{"compound": "Cu5Cr2O2(VO4)4", "space_group": "C2/m, #12", "method": "ML-r2SCAN+U", "Curie Weiss temperature [K]": -14}
{"compound": "Y2FeCrC3", "space_group": "Cm", "method": "ML-r²SCAN", "Curie Weiss temperature [K]": -85}